compound; space group; method; R at λ = 550 nm [%]
Y2IrGaSb; #123; ML-r²SCAN; 45.5
LaIr2SbP; P4/nmm; ML-r²SCAN; 43.3
Ta2Nb3Ru3; #160; ML-r²SCAN; 63.1
Sr2Bi2OS4F; Cmmm; ML-r²SCAN; 30.3
Nb4Fe6Ir3Ru5N4; #5; ML-r²SCAN; 57.5
Ta6Nb15V2Ir4Pt5; #75; ML-r²SCAN; 62.4
Cu11Al; I41/amd; ML-r²SCAN; 68.1
Al3Sn4Ga7; C2/m; ML-r²SCAN; 82.8
AlTiW2; #186; ML-r²SCAN; 53.7
Zr2Ag3TeP3; #71; ML-r²SCAN; 47.3
SPd2Al3; #123; ML-r²SCAN; 50.8
Al5Te4Ag; #123; ML-r²SCAN; 45.2
W2CoPt8; #12; ML-r²SCAN; 63.8
CuAu4Zn2Ga; R-3m; ML-r²SCAN; 68.2
Ca2Pt2CuAs3; Cm; ML-r²SCAN; 43.1
Zr2Fe9SnPd6Pt2; #6; ML-r²SCAN; 55.2
Sc2MgRh5Si2; #127; ML-r²SCAN; 51.0
La2NiBi; #38; ML-r²SCAN; 46.5
Ce5YZrTa5; #189; ML-r²SCAN; 59.3
BaEr3Pt; I4mm; ML-r2SCAN+rVV10; 53.0
Pt2GaZn4; #65; ML-r²SCAN; 55.3
YMg4Zr2Ni3Pt10; #59; ML-r²SCAN; 57.1
BaCu5Al7; Imm2; ML-r²SCAN; 64.8
BaYbF4; I41/amd; ML-r²SCAN; 7.0
Sm2Zn17; R-3m; ML-r²SCAN; 59.4
Sr2PtGa3; #187; ML-r²SCAN; 54.4
Y2Sc5Zn5; #47; ML-r²SCAN; 49.5
W2Zn9Al3; #164; ML-r²SCAN; 40.4
Sc3NiCu2Al3; #189; ML-r²SCAN; 56.2
Sc6MgHf; #139; ML-r²SCAN; 50.6
ZrRuAlBa; I-4m2; ML-r²SCAN; 47.9
Ba3Sr4YHfFeRh; Pm; ML-r²SCAN; 51.2